Output of a DFT surrogate:

| Formula | Theory | Remark | Valence-band edge of K₀.₅Na₀.₅TaO₃ above that of PbSnO₃ [eV] |
|---|---|---|---|
| K₀.₅Na₀.₅TaO₃/PbSnO₃ heterostructure, strained to YInO₃ (001) | an ML model of a dielectric-dependent hybrid + SOC | this method failed a lab check | -0.58 |